Learned estimates of DFT results for known or invented materials:

[ML-r2SCAN+rVV10] ordered Hf0.125Zr0.875 in No. 178: shear modulus = 48.7 GPa
[ML-r²SCAN] CaMg6Zn6 in Immm: energy of formation = -0.14 eV per atom